| Formula | Space group | Case | Theory | Remark | Result |
|---|---|---|---|---|---|
| AgNbO3/K0.5Ag0.5NbO3 on LSAT(001) | - | - | an ML model of a dielectric-dependent hybrid + spin-orbit coupling | this method failed a lab check | valence band offset E<sub>v</sub>(AgNbO<sub>3</sub>) − E<sub>v</sub>(K<sub>0.5</sub>Ag<sub>0.5</sub>NbO<sub>3</sub>) 0.4 eV |
| ScIr/Ga<sub>2</sub>AsSb(110) | - | - | ML-DFT-r2SCAN | - | interface energy E<sub>int</sub> 0.5 J/m2 |
| rhombohedral Ga<sub>2</sub>C<sub>3</sub>N<sub>6</sub>(10-11) slab | R-3c, rhombohedral | from the bulk band edges | ML-DFT-r2SCAN | - | VBM depth below vacuum 7.5 eV |
| hexagonal CuCa<sub>2</sub>Ba<sub>2</sub>P<sub>3</sub> | P6<sub>3</sub>/mmc, hexagonal | - | ML-r2SCAN+rVV10 | - | formation energy from the elements -1.2 eV/atom |
| La10Hf3Zr3Sn14 | Pm | - | ML-r2SCAN, quasi-harmonic to first order | - | α<sub>V</sub>/3 at 300 K (r2SCAN) 10 ppm/°C |
| trigonal In<sub>3</sub>NiO<sub>6</sub> | P-31m, trigonal | - | ML-r2SCAN+U and HSE06 | - | static relative permittivity 13 |
| hexagonal Pt<sub>2</sub>PdAs<sub>3</sub>(21-30) slab | P6<sub>3</sub>/mmc, hexagonal | - | ML-r2SCAN+rVV10 | - | workfunction 5.0 eV |
| orthorhombic MoPb<sub>2</sub>O<sub>6</sub> | Pbcn, orthorhombic | - | ML-DFT-HSE06 | - | predicted bandgap 2.2 eV |
| InTaO4 | P2/c | at 300 K | ML-DFT-r2SCAN | - | κ<sub>L</sub> (isotopically pure) 12 W/(m·K) |
| PdIn/Ge(111) | - | - | ML-DFT-r2SCAN | - | interface energy E<sub>int</sub> 0.6 J/m2 |
| film of GeTe(110) [Fm-3m] on ZrO<sub>2</sub>(101) [P4<sub>2</sub>/nmc] | - | - | ML-r2SCAN+rVV10 with HSE06 band edges | - | valence band offset E<sub>v</sub>(GeTe) − E<sub>v</sub>(ZrO<sub>2</sub>) 4.2 eV |
| orthorhombic CuSrF<sub>4</sub> | Cmc2<sub>1</sub>, orthorhombic | - | ML-DFT-r2SCAN | - | incompressibility 67 GPa |
| rhombohedral SnNa<sub>8</sub>Si<sub>6</sub>O<sub>18</sub>(0001) slab | R-3m, rhombohedral | - | ML-DFT-r2SCAN | - | surface formation energy 0.9 J/m2 |
| trigonal SrS<sub>2</sub>(01-12) slab | P-3m1, trigonal | - | ML-r2SCAN+rVV10 | - | surface formation energy 0.4 J/m2 |
| GaAsSb (Sb fraction 0.6875)/Hg<sub>0.25</sub>Zn<sub>0.4375</sub>Cd<sub>0.3125</sub>S, pseudomorphic on InP(001) | - | - | ML-HSE06 + spin-orbit coupling | this method failed a lab check | conduction band offset E<sub>c</sub>(Hg<sub>0.25</sub>Zn<sub>0.4375</sub>Cd<sub>0.3125</sub>S) − E<sub>c</sub>(GaAs<sub>0.3125</sub>Sb<sub>0.6875</sub>) -0.5 eV |
| InCrN3 | Cc | - | ML-DFT-r2SCAN | - | formation energy from the elements -0.1 eV/atom |